ML estimates for real and hypothetical materials

Pd2YAs6 (C2/m); ML-r²SCAN+rVV10; resistivity–mean free path product (ρλ) 29 ×10⁻¹⁶ Ω m²
Y2MgSi3Ni (Cmcm); ML-r²SCAN; resistivity–mean free path product (ρλ) 24 ×10⁻¹⁶ Ω m²